Surrogate-model predictions

theta-aluminum oxide [#12], defect pair of a substitutional N impurity at the O site and a substitutional Nb impurity at the Al site / surrogate HSE06 hybrid DFT / E$_{bind}$ (N$_\text{O}$[-1] + Nb$_\text{Al}$[+2] → (N$_\text{O}$-Nb$_\text{Al}$)[+1], energy cost of separating the pair): 2.24 eV
monoclinic HfO2 [P21/c], Na on Hf's site next to Ti on Hf's site / ML-HSE06 hybrid DFT / E$_{bind}$ (neutral pair from neutral constituents, energy cost of separating the pair): 0.48 eV
bixbyite indium(III) oxide, defect pair of a substitutional Mo impurity at the In site and a substitutional Y impurity at the In site / ML-predicted HSE06 hybrid DFT / E$_{bind}$ (Mo$_\text{In}$[+3] + Y$_\text{In}$[0] → (Mo$_\text{In}$-Y$_\text{In}$)[+3], energy cost of separating the pair): 0.11 eV
gallium(III) phosphide, defect pair of a substitutional Ba impurity at the Ga site and a substitutional Ti impurity at the Ga site / estimated HSE06 hybrid DFT / E$_{bind}$ (Ba$_\text{Ga}$[0] + Ti$_\text{Ga}$[+1] → (Ba$_\text{Ga}$-Ti$_\text{Ga}$)[+1], energy cost of separating the pair): 0.43 eV